# Neural-network predictions for materials that may not exist (not calculations)

Calculations on AgIn2S3I(110) (space group Cm, #8) with ML-r²SCAN yield an ionisation energy of 6.12 eV.

With ML-r2SCAN+rVV10, we obtain for Zn4SiGeO8 (space group Pmn2_1, #31) an E_form of -2.01 eV atom⁻¹.